Estimates, from a fitted model

# ML-estimated formation enthalpy per atom [eV/atom]; ML-estimated hardness [gigapascals]; ML-estimated Debye temperature [K]; ML-estimated volume per atom [Å³]
SmCdBr3Cl2: -1.86 0.75 160 29.0
MnRu: -0.09 4.4 420 13.37
Sr3P2: -1.20 2.4 260 30.5
Na2MgSi: -0.18 1.7 370 24.4
Ni2GeH2O5: -1.44 5.4 520 9.20
GeTeO4: -1.50 4.8 300 14.07
MnO2Rb2: -1.66 1.9 230 20.3
AlRh3: -0.52 2.8 380 13.70